Estimates, from a fitted model

For each compound: ML-estimated Debye characteristic temperature [K]; ML-estimated shear modulus [GPa]; ML-estimated thermal conductivity [W/(m K)]; ML-estimated Young modulus [GPa]
Sr2CuS0.29Mo0.71O6 | 370 44.9 2.0 118
K0.6NaSn1.4As2 (space group R-3m) | 200 17.0 1.5 42.5
LaRhGe0.12Si1.88 | 350 54 14 143
LiNd2Si3 | 400 54 7.9 127
AlMn2Ti | 500 76 17 189
AlSbYb | 230 32.8 8 81
Nb0.18Ti0.82Se2 | 230 24.0 2.6 58
FRuSi2 | 430 66 10 165